triclinic C21H15NS (P-1, #2), temperature: 300 by ML-DFT (r2SCAN) => mean κ_lat at 300 K with no phonon–isotope scattering (r2SCAN phonon BTE) 1.6 W/m·K
RbTbCu6Te3S2 (P21), at 300 K by ML-r²SCAN+rVV10 => kL (no isotope scattering) 0.6 W/m·K
cubic Ga1 Mg6 Na1 S8 (Fm-3m, #225), temperature: 300 by ML-DFT (r2SCAN) => mean κ_lat at 300 K with no phonon–isotope scattering (r2SCAN phonon BTE) 4 W/m·K
C12H11NO6 (P-1), at 300 K by ML-r²SCAN+U => kL (no isotope scattering) 1.5 W/m·K
tetragonal Ag1 Al1 Mg2 Te4 (I-42m, #121) by ML-r²SCAN+rVV10 => mean κ_lat at 300 K with no phonon–isotope scattering (r2SCAN phonon BTE) 2.9 W/m·K
orthorhombic Al2 Bi1 La1 O6 (Cmc21, #36), T = 300 K by ML-r²SCAN+U => kL (no isotope scattering) 4 W/m·K
monoclinic Ba3 P14 (P21/c, #14) by ML-DFT (r2SCAN) => mean κ_lat at 300 K with no phonon–isotope scattering (r2SCAN phonon BTE) 0.6 W/m·K
tetragonal Fe2 O5 V1 (I41/amd, #141), T = 300 K by ML-r²SCAN+U => kL (no isotope scattering) 6 W/m·K
orthorhombic Be1 Ge1 Li2 S4 (Pna21, #33), temperature: 300 by ML-DFT (r2SCAN) => mean κ_lat at 300 K with no phonon–isotope scattering (r2SCAN phonon BTE) 10 W/m·K
trigonal Cs1 H6 In1 Ru1 (P312, #149), T = 300 K by ML-DFT (r2SCAN) => kL (no isotope scattering) 3.1 W/m·K
rhombohedral Ba2 Br2 Te1 (R-3m, #166) by ML-r²SCAN+rVV10 => mean κ_lat at 300 K with no phonon–isotope scattering (r2SCAN phonon BTE) 1.8 W/m·K
SrGa2Sn2O8 (P21/c) by ML-DFT (r2SCAN) => mean κ_lat at 300 K with no phonon–isotope scattering (r2SCAN phonon BTE) 3 W/m·K
monoclinic Mg1 O7 Si2 Sr1 Zn1 (P21, #4), T = 300 K by ML-DFT (r2SCAN) => kL (no isotope scattering) 2.6 W/m·K
orthorhombic Re3H37C21S3O12 (P212121, #19), T = 300 K by ML-DFT (r2SCAN) => kL (no isotope scattering) 0.8 W/m·K
monoclinic Y2MoO6 by ML-DFT (r2SCAN) => mean κ_lat at 300 K with no phonon–isotope scattering (r2SCAN phonon BTE) 2.9 W/m·K
trigonal Ag2 Ba1 P1 Sb1 Sr1 (P-3, #147), T = 300 K by ML-r²SCAN+rVV10 => kL (no isotope scattering) 1.3 W/m·K